{"formula": "ordered HgTe0.8Se0.2", "sg": "Imm2", "case": "(100)-oriented surface", "xc": "ML-r²SCAN+rVV10", "ionization energy [eV]": 5.20}
{"formula": "ordered Ga0.25Al0.75As", "sg": "P3m1", "case": "(01-12)-oriented surface", "xc": "ML-r²SCAN+rVV10", "ionization energy [eV]": 5.54}
{"formula": "LaYCd6Te6O3", "sg": "P21/c", "case": "(001) surface", "xc": "ML-r²SCAN+rVV10", "ionization energy [eV]": 5.58}
{"formula": "O3PtZr", "sg": "P2_1/m", "case": "(001)-oriented surface", "xc": "ML-r²SCAN+rVV10", "ionization energy [eV]": 5.72}
{"formula": "HfV(PO4)3", "sg": "P-6", "case": "(10-10) surface", "xc": "ML-DFT (r2SCAN)", "ionization energy [eV]": 8.46}
{"formula": "PrHo3S6", "sg": "P21/m", "case": "(111) surface", "xc": "ML-r²SCAN+rVV10", "remark": "4f levels left out", "ionization energy [eV]": 6.12}
{"formula": "AlBa2CuSe4", "sg": "I-4", "case": "(100)-oriented surface", "xc": "ML-DFT (r2SCAN)", "ionization energy [eV]": 4.74}
{"formula": "Cd3F9Ga", "sg": "Cc", "case": "(010)-oriented surface", "xc": "ML-DFT (r2SCAN)", "ionization energy [eV]": 8.81}
{"formula": "Gd4Sn2VSbO13", "sg": "P21", "case": "(001) surface", "xc": "ML-DFT (r2SCAN)", "ionization energy [eV]": 4.92}
{"formula": "N9OSi5Y3", "sg": "Pbcm", "case": "(100)-oriented surface", "xc": "ML-DFT (r2SCAN)", "ionization energy [eV]": 5.05}
{"formula": "Mg2O3Sr", "sg": "C2/m", "case": "(10-1)-oriented surface", "xc": "ML-r²SCAN+U", "ionization energy [eV]": 4.26}
{"formula": "Y7Sc4AlN12", "sg": "Pm", "case": "(110) surface", "xc": "ML-DFT (r2SCAN)", "ionization energy [eV]": 3.50}